According to ML-r2SCAN+rVV10, La4GeAs2S in P2/m has a reflectivity for light of wavelength 650 nm of 31.2 %. At the ML-r2SCAN level, BaSrCoSi2Rh2 in Cmce shows an energy of cohesion of 4.78 eV atom⁻¹. According to ML-r2SCAN, Ca4PdO6 in R-3c has a predicted direct-gap volume deformation potential aV of -1.01 eV. According to ML-r2SCAN+rVV10, gold(111) on top of tantalum pentoxide (100) has an interfacial dipole energy of 0.34 eV.